Rough figures, taken from calculations and perturbed at random

Q: What does approximate HSE give for Ar diffusing interstitially in θ-aluminium oxide (q = 0)?
A: The migration barrier height along [0 1 0] is 0.12 eV.